Learned estimates of DFT results for known or invented materials

[ML-r2SCAN with HSE06's shift] amorphous Te49Si38Ge13 oxide (remark: a learned potential made the glass; this method failed a lab check): predicted optical band gap (Tauc) = 3.9 eV